Compound & Space group & Case & Functional & Remark & Result \\
\hline
V4W3Rh & Pmmm & - & ML-r²SCAN & - & shear modulus G 99 GPa \\
Ti5Se4(100)/NbGa3(112) & - & - & ML-r²SCAN+rVV10 & this method failed a lab check & work of separation (WoS) 1.16 J m⁻² \\
BaCa3Ti4O12 & P4/mmm & barium vacancy hopping, ion charge: 2, path: the easiest & ML-HSE06 on a learned potential's paths & - & migration barrier 4.44 eV \\
Ir2Si on CdS(000-1) & - & - & ML-r²SCAN & - & interfacial energy γ 1.20 J m⁻² \\
Lu3Zn3Ga8(001) surface & Immm & - & ML-RPBE & - & ΔE_ads(OH) at the RPBE level -1.11 eV \\
LaRu2(111)/PtS(101) & - & - & ML-r²SCAN+rVV10 & this method failed a lab check & work of separation (WoS) 2.59 J m⁻² \\
Si0.4375Ge0.5625/In0.625Al0.375P on Si0.25Ge0.75(001) & - & - & ML-HSE06 + SOC & this method failed a lab check & VBM of Si0.4375Ge0.5625 relative to In0.625Al0.375P 0.74 eV \\
Y6Tl5Si4TcAu16 & P-3m1 & - & ML-r²SCAN & - & B0 92 GPa \\
MgSnN2 & Pna21 & N on Sn's site & ML-HSE06 & further charges may be stable & charge-state transition level (-1/0) referenced to the VBM 2.39 eV \\
KUBr6 & R-3 & - & ML-HSE06 & - & predicted E_gap 2.82 eV \\
AlB2(10-11) on a CaMg2As2(0001) substrate & - & - & ML-r²SCAN+rVV10 with HSE06 band edges & this method failed a lab check & Schottky barrier Φn 1.03 eV \\
NiIr2Pt9 & P4/mmm & - & ML-r²SCAN & - & bare plasma frequency ωpl 5.21 eV \\
MgF2(110)/Ge(110) heterojunction & - & - & ML-r²SCAN+rVV10 with HSE06 band edges & - & VBM of MgF2 relative to Ge -6.74 eV \\
KSr2InGeAs8 & P-1 & Sr–Ge antisite pair, charge: 0 & ML-r²SCAN+rVV10 & - & ΔE for site exchange of a nearby atom pair 2.60 eV \\
Ge/AlGaAs (Al content 93.75%) heterojunction on Si0.25Ge0.75(001) & - & - & ML-HSE06 + SOC & this method failed a lab check & CBM of Al0.9375Ga0.0625As relative to Ge -0.07 eV \\
CoRuAl2 & P4/mmm & (104) surface & ML-r²SCAN & - & vacuum work function 4.76 eV \\